Pt2SeO3 in C2/m, #12; ML-r²SCAN+rVV10; mean sound speed: 1.9 km/s
Sc6NiRu2 in Fmmm; ML-r²SCAN; mean sound speed: 3.2 km/s
ZrScNb12Ga8Au8 in P3m1, #156; ML-r²SCAN; mean sound speed: 2.8 km/s
LuTiSi2 (lutetium titanium silicide) in I41/amd, #141; ML-r²SCAN; mean sound speed: 3.8 km/s
Ba2SnGeS5 in Cmc21; ML-r²SCAN+rVV10; mean sound speed: 2.3 km/s
La3ScZrN5 (lanthanum scandium zirconium nitride) in P2/m, #10; ML-r²SCAN; mean sound speed: 4.2 km/s
CH7BrMnN2O6 in Pnma, #62; ML-r²SCAN+rVV10; mean sound speed: 2.3 km/s
Sc2TiPd5 in I4/mmm; ML-r²SCAN; mean sound speed: 2.6 km/s